crystal, method, remark, electron barrier height [eV]
α-Ga2O3(0001) with a VIr3 overlayer, ML-r²SCAN with HSE06 band edges, this method failed a lab check, 0.9
GaN(000-1) with a Mg3La overlayer, ML-r²SCAN with HSE06 band edges, this method failed a lab check, 0.3
α-Ga2O3(11-20) with a Nb3Pb overlayer, ML-r²SCAN with HSE06 band edges, this method failed a lab check, 0.5
YRh2 on ZnTe(001), ML-r²SCAN with HSE06 band edges, this method failed a lab check, 0.9